Estimates, from a fitted model

Columns: ML-estimated dielectric constant; ML-estimated melting point [K]; ML-estimated Debye temperature θ_D [K]; ML-estimated bandgap [electron-volts]; ML-estimated ΔH_f [eV/atom]
Nb3LaFe3O12 is 31.3 1585 474 1.56 -2.59
Ba2Tb0.95Dy0.05NbSm0.018O6.04 is 41.1 2609 420 3.75 -3.41
B4Si3O12 is 4.15 1043 629 8.18 -2.87
Nb2CaSr3Si3O15 is 16.6 1804 482 4.05 -3.25
Ga0.75V1.25O3 is 13.1 1943 549 1.04 -2.45
Rb2Fe2C6S6N6O3 is 5.0 581 198 2.96 -0.28
Ta3LiCl12F4 is 6.8 490 163 3.86 -1.95
Fe2S3 is 16.9 1193 376 0.82 -0.54
Ba2TbNbCe0.0171Sm0.0009O6.04 [I4/m] is 40.1 2623 407 3.76 -3.41
TlTaBr4O is 18.1 669 122 2.55 -1.43
Cu2Sb2Ge4O13 is 9.3 1255 381 2.57 -1.59
ZnP6S16 is 6.6 662 216 2.82 -0.34
AsBGe4O8 is 7.7 1164 364 3.68 -1.82
EuBa2IO6 is 20.9 1799 289 2.88 -2.52
Bi7V2K3O17 is 24.4 1108 237 2.64 -1.72
TiLa2BaS6 is 36.0 1704 286 1.07 -2.17
Be0.12Mg0.88Se is 11.6 1548 323 4.21 -1.44
Al0.89In0.11N [P63mc] is 9.8 2373 808 4.86 -1.45
ZrIBr5 is 7.0 594 119 2.09 -1.17
Mn0.8Ni0.2CS3 is 9.7 941 283 2.49 -0.38
BaCaV2O7 is 10.5 1349 355 3.02 -2.92
Yb2S3O12 [P21/c] is 7.2 1084 331 3.91 -2.31
Ca4BiEu3O10 is 18.6 1980 379 3.03 -3.11
H2In3LaN4O13 is 9.3 838 285 3.72 -1.13
Nb2Mg4S9 is 15.5 1482 355 1.91 -1.35
Ba5MgO6 is 29.4 1852 302 4.20 -2.88
TbBiSe3 is 46.2 1410 193 0.51 -1.18
SrW0.99Mo0.01O4 is 8.9 1755 314 4.85 -2.79
CoCdO2 [Fm-3m] is 15.9 1662 385 2.02 -1.30
Co2K2P4O5 [P42/mnm] is 9.2 1124 377 1.68 -1.55
VGdSr2O6 is 17.8 1997 390 2.96 -3.22
Ba2Nb0.31Ta0.69InLa0.036O6.05 is 28.2 2260 433 3.89 -3.01